# Properties predicted by machine learning (not first-principles results)

* orthorhombic Dy₃InS₂ (Immm, No. 71), neutral S-site vacancy (V_{S}), S-rich conditions: ML-r2SCAN defect formation energy 5.09 eV
* tetragonal Zr₂Be₃N₂ (P4/mmm, No. 123), neutral N-site vacancy (V_{N}), N-rich conditions: ML-r2SCAN defect formation energy 3.75 eV
* orthorhombic TiNb₃V₈B₈C₄ (Cmmm, No. 65), neutral B-site vacancy (v_{B}), B-rich conditions: ML-r2SCAN defect formation energy 2.00 eV
* tetragonal Ba₂Ta₅O₉ (P4/mmm, No. 123), neutral O-site vacancy (V_{O}), O-rich conditions: ML-r2SCAN defect formation energy 6.32 eV
* monoclinic Au₂Cu₅ (C2/m, No. 12), neutral Au-site vacancy (V_{Au}), Au-rich conditions: ML-r2SCAN defect formation energy 1.11 eV
* cubic Sc₄AsS₃ (Pm-3m, No. 221), neutral Sc-site vacancy (V_{Sc}), Sc-rich conditions: ML-r2SCAN defect formation energy 0.91 eV
* tetragonal S₃Al₅ (I4/mmm, No. 139), neutral S-site vacancy (V_{S}), S-rich conditions: ML-r2SCAN defect formation energy 2.65 eV
* tetragonal SrCu₄Au₈ (I4/mmm, No. 139), neutral Cu-site vacancy (V_{Cu}), Cu-rich conditions: ML-r2SCAN defect formation energy 0.53 eV
* Ba3TiNb4O15 (Pc), neutral O vacancy, O-rich: ML-r2SCAN defect formation energy 4.96 eV
* Y5Ga2C3 (R-3m), neutral Ga vacancy, Ga-rich: ML-r2SCAN defect formation energy 1.22 eV
* rhombohedral GeSb₂Te₄ (R-3m, No. 166), neutral Ge-site vacancy (V_{Ge}), Ge-rich conditions: ML-r2SCAN+rVV10 defect formation energy 0.01 eV
* cubic Ni₃CrTe₄ (P-43m, No. 215), neutral Te-site vacancy (V_{Te}), Te-rich conditions: ML-r2SCAN+rVV10 defect formation energy 3.00 eV
* orthorhombic LaAu₂Y (Pnma, No. 62), neutral La-site vacancy (V_{La}), La-rich conditions: ML-r2SCAN defect formation energy 2.59 eV
* orthorhombic V₃Ni₅CN₃ (Ima2, No. 46), neutral N-site vacancy (v_{N}), N-rich conditions: ML-r2SCAN defect formation energy 1.40 eV
* NiMn3Co6 (R-3), neutral Co vacancy, Co-rich: ML-r2SCAN defect formation energy 1.77 eV
* RuV2C2 (Immm), neutral C vacancy, C-rich: ML-r2SCAN defect formation energy 0.79 eV
* orthorhombic RaCu(CO₃)F₂ (Pbcm, No. 57), neutral C-site vacancy (V_{C}), C-rich conditions: ML-r2SCAN defect formation energy 6.63 eV
* orthorhombic Y₄Cr₂Ag₅ (Ibam, No. 72), neutral Cr-site vacancy (V_{Cr}), Cr-rich conditions: ML-r2SCAN defect formation energy 0.79 eV
* hexagonal PtIn (P6/mmm, No. 191), neutral Pt-site vacancy (V_{Pt}), Pt-rich conditions: ML-r2SCAN defect formation energy 1.63 eV
* MgMnGe (P4/nmm), neutral Mn vacancy, Mn-rich: ML-r2SCAN defect formation energy 1.30 eV
* monoclinic Ag₃SbSe₄ (C2/c, No. 15), neutral Se-site vacancy (V_{Se}), Se-rich conditions: ML-r2SCAN defect formation energy 0.63 eV
* monoclinic Zr₂₄N₃₁ (Pm, No. 6), neutral N-site vacancy (V_{N}), N-rich conditions: ML-r2SCAN defect formation energy 0.91 eV
* cubic Mo₃B₂N₆ (I-43m, No. 217), neutral N-site vacancy (V_{N}), N-rich conditions: ML-r2SCAN defect formation energy 2.50 eV
* monoclinic V₂As₂Se₃O₁₄ (C2, No. 5), neutral Se-site vacancy (v_{Se}), Se-rich conditions: ML-r2SCAN defect formation energy 3.49 eV